Learned estimates of DFT results for known or invented materials (not first-principles results).

CrIn3Cu3Ag18Ru2 in P-6m2, #187; ML-r2SCAN meta-GGA; ΔE_f 0.08 eV per atom
Ca2InGaS5 in Cmc21, #36; ML-r2SCAN meta-GGA; ΔE_f -1.50 eV per atom
SrGaAu4 in F-43m, #216; ML-r2SCAN meta-GGA; ΔE_f -0.37 eV per atom
Ba2Ni3 in P-3m1, #164; ML-r2SCAN+rVV10; ΔE_f 0.00 eV per atom
ZnHgF4 in I-4; ML-r2SCAN meta-GGA; ΔE_f -2.02 eV per atom
MgNi6As3P in P-6m2, #187; ML-r2SCAN meta-GGA; ΔE_f -0.38 eV per atom
K18Zn3Te4Se8 in C2/c, #15; ML-r2SCAN+rVV10; ΔE_f -1.24 eV per atom
Ti12Ni2GeN11 in Pnnm, #58; ML-r2SCAN meta-GGA; ΔE_f -1.62 eV per atom